IrMgLaO₆ (P312, no. 149) by ML-hybrid DFT (HSE06) => estimated band gap 0.6 eV
Sc₂FeSiO₆ (P1, no. 1) by ML-hybrid DFT (HSE06) => estimated band gap 3.4 eV
Ag2CaSnSe4 (P-1) by ML-DD-r2SCANH with spin-orbit coupling => estimated band gap 1.4 eV
Cd₂HSeI (Cmme, no. 67) by ML-hybrid DFT (HSE06) => estimated band gap 2.5 eV
Sc₂Ca₂Ra (P-3m1, no. 164) by ML-hybrid DFT (HSE06) => estimated band gap 0.0 eV
Os₂Mo₃C₆S₄O₁₂ (Pnc2, no. 30) by ML-hybrid DFT (HSE06) => estimated band gap 2.2 eV
AuBi₂Lu₆O₆ (I4/mmm, no. 139) by ML-hybrid DFT (HSE06) => estimated band gap 0.0 eV
Mn₂S₃O₉ (P6₃/m, no. 176) by ML-hybrid DFT (HSE06) => estimated band gap 5.5 eV